Estimates for ideal, clean interfaces

When titanium nitride (001)/zircon-type hafnium silicate (101) is calculated with surrogate r2SCAN+rVV10 (remark: this method failed a lab check: a work of adhesion's change between two substrates), the work of separation (WoS) is 1.31 J/m².
When Pm-3n Nb3Ge(100) on P4/nmm LaOF(001) is calculated with surrogate r2SCAN+rVV10 (remark: this method failed a lab check: work of separation), the work of interfacial separation is 1.36 J/m².
We ran surrogate r2SCAN+rVV10 on the terbium arsenide (100) (Fm-3m)/barium zinc fluoride (010) (Cmc21) interface (remark: this method failed a lab check: work of separation) and found that its work of interfacial separation is 0.74 J/m².
When iridium (001)/scheelite-type calcium molybdate (001) is calculated with surrogate r2SCAN+rVV10 (remark: this method failed a lab check: a work of adhesion's change between two substrates), the work of separation (WoS) is 1.18 J/m².
We ran surrogate r2SCAN+rVV10 on the cesium sulfide (101) (Pnma)/InGaN2 (010) (Pmc21) [wurtzite (10-10)] interface and found that its work of interfacial separation is 0.82 J/m².
We ran surrogate r2SCAN+rVV10 on the chromium aluminum carbide (10-10) (P63/mmc)/scandium antimonide (100) (Fm-3m) interface and found that its work of interfacial separation is 1.24 J/m².
We ran surrogate r2SCAN+rVV10 on the Sr2SnS4 (100) (Ama2)/argon (110) (Fm-3m) interface and found that its work of interfacial separation is 0.14 J/m².
We ran surrogate r2SCAN+rVV10 on the palladium (100) (Fm-3m)/zinc sulfide (100) (F-43m) interface (remark: this method failed a lab check: work of separation) and found that its work of interfacial separation is 2.29 J/m².
When rhodium (001)/silicon carbide (110) (zinc blende type) is calculated with surrogate r2SCAN+rVV10 (remark: this method failed its lab check), the work of separation (WoS) is 4.21 J/m².
We ran surrogate r2SCAN+rVV10 on the lutetium (0001) (P63/mmc)/gallium nitride (10-10) (P63mc) interface (remark: this method failed a lab check: work of separation) and found that its work of interfacial separation is 3.18 J/m².
When the magnesium diboride (10-10) (P6/mmm)/tin (101) (I41/amd) interface is calculated with surrogate r2SCAN+rVV10, the work of interfacial separation is 2.34 J/m².
We ran surrogate r2SCAN+rVV10 on the PdGa (111) (P213)/Sr4As2O (001) (I4/mmm) interface (remark: this method failed a lab check: work of separation) and found that its work of interfacial separation is 1.67 J/m².
When the tungsten (110) (Im-3m)/thulium (10-10) (P63/mmc) interface is calculated with surrogate r2SCAN+rVV10, the work of interfacial separation is 3.51 J/m².
We ran surrogate r2SCAN+rVV10 on Fm-3m ZrN(100) on Pm-3m Ca3PN(100) (remark: this method failed a lab check: work of separation) and found that its work of interfacial separation is 1.69 J/m².
When the molybdenum disilicide (001) (I4/mmm)/PdHg (101) (P4/mmm) interface is calculated with surrogate r2SCAN+rVV10, the work of interfacial separation is 2.62 J/m².
When Cc Cu2SnS3(010) on Pnma LaCrO3(001) is calculated with surrogate r2SCAN+rVV10, the work of interfacial separation is 1.44 J/m².